Estimates, from a fitted model

# ML-estimated average volume per atom [Å³ per atom]; ML-estimated Young's modulus [GPa]
GeNiF6 is 11.8 82
Rb2Na0.9Li0.1Zn2H5C4O14 is 11.5 45.9
NaNiBr3 is 26 23.2
TeAl4I0.92Cl0.08O4 is 18.1 77
C4H6AsN2ClF6 is 11.9 13.2
NdP4HO12 is 12.6 69
C24H10.2Cl1.8 is 10.7 15.6
Y3O(TiN)3 is 14.1 242